Machine-learned estimates follow: all values approximate what the named method would give, and none is a calculation or measurement. Some random noise has been added.

Applied to the molybdenum (110)/Ti-terminated lead titanate (100) (tetragonal perovskite structure) stack with C at 0.33 monolayer coverage between the layers (remark: not checked against measurements), ML-predicted DFT-r2SCAN gives the relaxed film-substrate work of separation as 0.72 J m-2.
The bulk-to-interface segregation energy obtained with ML-predicted DFT-r2SCAN for a single Se atom replacing Ge at the interface of titanium disilicide on germanium (100) (remark: an idealized interface) is -2.8 eV.
Density functional theory with ML-predicted r²SCAN+rVV10 puts the work of adhesion (energy per area to part the interface into relaxed surfaces, leaving the impurity where the energy is lower) for the CuZn (110)/N-terminated tantalum nitride (0001) (tungsten carbide structure) junction incorporating 6.1e14 atoms/cm² of B (remark: this method has passed no lab check, and failed one on pairs that react) at about 1.77 J m-2.
Property: binding energy (neutral pair from neutral constituents, > 0 is attractive); system: interstitial Co next to interstitial Fe in alpha-quartz GeO2 (P3121); ML-predicted DFT-HSE06 value: 1.2 eV.
As for a vacancy whose nearest neighbours include two Bi and two C in diamond cubic Si (Fd-3m), the cluster binding energy (isolated neutral vacancy and dopants minus the neutral cluster) with ML-predicted DFT-HSE06 comes out at about 5.25 eV.
